Estimated by a model fitted to DFT

Compound, Functional, Remark, Ideal work of separation [J/m2]
tetragonal TiAl(110) on an orthorhombic Pt3Ge2(001) substrate, surrogate r2SCAN+rVV10, -, 2.99
hexagonal InGaO3(0001) on a cubic BaSnO3(110) substrate, surrogate r2SCAN+rVV10, -, 1.83
rhombohedral CuAlO2(01-12) on an orthorhombic BaH2(001) substrate, surrogate r2SCAN+rVV10, -, 0.7
orthorhombic Ag2GeS3(100) on a cubic KBr(110) substrate, surrogate r2SCAN+rVV10, -, 0.27
bcc Nb(110) on a monoclinic NbTe2(20-1) substrate, surrogate r2SCAN+rVV10, -, 2.03
Fm-3m Pt(111) on I4/mcm Co2B(211), surrogate r2SCAN+rVV10, -, 4.72
P4/nmm CuMnAs(001) on P4/nmm WO3(001), surrogate r2SCAN+rVV10, this method failed a lab check: work of separation, 1.23
hexagonal ZrNi3(0001) on a tetragonal MnIr(110) substrate, surrogate r2SCAN+rVV10, -, 4.43
Pnnm CrB4(100) on Pm-3m TiIr3(100), surrogate r2SCAN+rVV10, -, 6.14
Fm-3m PbSe(110) on Fm-3m SnTe(100), surrogate r2SCAN+rVV10, -, 0.44
Pnma ZrPtGe(100) on Pnma Cr3C2(001), surrogate r2SCAN+rVV10, -, 4.07
hexagonal Tc(10-10) on a tetragonal Mo2B(001) substrate, surrogate r2SCAN+rVV10, -, 5.5